Surrogate-model predictions

YSi(111)/Hf(10$\bar{1}$0) stack by estimated r2SCAN+rVV10 => work of separation 2.8 J m-2
Pnma Cr3C(010) on P-3m1 TiSe2(0001) by estimated r2SCAN+rVV10 => work of separation 2.4 J m-2
P-3m1 PtSe2(0001) on Pmn21 Cu2CdGeS4(010) by estimated r2SCAN+rVV10 (remark: this method failed a lab check: work of separation) => work of separation 0.4 J m-2
Zr$_{5}$Te$_{4}$(100)/LaN(100) stack by estimated r2SCAN+rVV10 (remark: this method failed a lab check: work of separation) => work of separation 0.5 J m-2
Cu3Au(111) on HfO2(001) (tetragonal zirconia structure) by estimated r2SCAN+rVV10 (remark: this method failed a lab check: a work of adhesion's change between two substrates) => work of separation 0.8 J m-2
Al(111)/HfO$_{2}$(010) (Pbca) stack by estimated r2SCAN+rVV10 (remark: this method failed a lab check: work of separation) => work of separation 1.4 J m-2
Zr(0001)/cubic perovskite-structured SrVO$_{3}$(110) by estimated r2SCAN+rVV10 (remark: this method has passed no lab check, and failed one on pairs that react) => work of separation 3.1 J m-2
Pm-3m FeCo(110) on Pm-3m ZrRh3(100) by estimated r2SCAN+rVV10 => work of separation 4.2 J m-2
Si(110)/Sc$_{2}$S$_{3}$(001) stack by estimated r2SCAN+rVV10 => work of separation 1.4 J m-2
Zr(0001)/YGe$_{3}$(001) stack by estimated r2SCAN+rVV10 => work of separation 3.1 J m-2
P-3m1 CaMg2As2(0001) on Cmcm NaAlF4(010) by estimated r2SCAN+rVV10 => work of separation 0.6 J m-2
Pnma CaZrO3(001) on F-43m SiC(110) by estimated r2SCAN+rVV10 => work of separation 2.2 J m-2
Pd(100)/CoCr$_{2}$O$_{4}$(100) stack by estimated r2SCAN+rVV10 (remark: this method failed a lab check: work of separation) => work of separation 1.7 J m-2
PrPt$_{2}$(110)/Ta$_{2}$GaC(0001) stack by estimated r2SCAN+rVV10 => work of separation 4.2 J m-2
HoHg(110)/Li(110) stack by estimated r2SCAN+rVV10 => work of separation 1.5 J m-2
SrBi$_{2}$O$_{4}$(100)/Bi$_{2}$O$_{2}$Te(103) stack by estimated r2SCAN+rVV10 => work of separation 0.4 J m-2
Fm-3m ThGe(100) on I4/mmm Y2BiO2(001) by estimated r2SCAN+rVV10 => work of separation 1.8 J m-2
Fm-3m Au(111) on Pm-3m KHgF3(100) by estimated r2SCAN+rVV10 (remark: this method failed a lab check: work of separation) => work of separation 1.1 J m-2
LaRh$_{2}$(111)/ThN(111) stack by estimated r2SCAN+rVV10 => work of separation 2.6 J m-2
LaNi$_{2}$(111)/B$_{6}$O(10$\bar{1}$1) stack by estimated r2SCAN+rVV10 (remark: this method failed a lab check: work of separation) => work of separation 3.9 J m-2
Pt$_{2}$Si$_{3}$(0001)/TiGe$_{2}$(001) stack by estimated r2SCAN+rVV10 => work of separation 2.6 J m-2
YGe(111)/HoN(100) stack by estimated r2SCAN+rVV10 (remark: this method failed a lab check: work of separation) => work of separation 1.3 J m-2
Fm-3m Pd(100) on P4/nmm PrOI(001) by estimated r2SCAN+rVV10 (remark: this method failed a lab check: work of separation) => work of separation 0.7 J m-2
PtIn$_{2}$(110)/FePt(100) stack by estimated r2SCAN+rVV10 => work of separation 3.2 J m-2
Cu(110)/Hf$_{2}$Si(211) stack by estimated r2SCAN+rVV10 => work of separation 3.5 J m-2
VRh$_{3}$(110)/WB$_{2}$(0001) stack by estimated r2SCAN+rVV10 => work of separation 5.6 J m-2
Al(001)/wurtzite-structured BeO(10$\bar{1}$0) by estimated r2SCAN+rVV10 (remark: this method failed a lab check: a work of adhesion's change between two substrates) => work of separation 0.4 J m-2
C2/m Nb6C5(11-1) on I4/mcm Pt3Ge(211) by estimated r2SCAN+rVV10 => work of separation 4 J m-2
RbTmO$_{2}$(10$\bar{1}$4)/MoSe$_{2}$(0001) stack by estimated r2SCAN+rVV10 => work of separation 0.4 J m-2
V(110)/MoSe$_{2}$(0001) stack by estimated r2SCAN+rVV10 (remark: this method failed a lab check: work of separation) => work of separation 1.8 J m-2
TaGe$_{2}$(10$\bar{1}$1)/RbLaO$_{2}$(10$\bar{1}$4) stack by estimated r2SCAN+rVV10 (remark: this method failed a lab check: work of separation) => work of separation 1.1 J m-2
YSF(0001)/WS$_{2}$(0001) stack by estimated r2SCAN+rVV10 => work of separation 0.2 J m-2